Surrogate-model predictions

{"formula": "3C-SiC", "case": "extra K atom between lattice sites next to substitutional Re on the C site", "xc": "ML-estimated HSE06", "remark": "shallow levels aren't counted", "transition level above valence band (+1/0) [eV]": 2.18}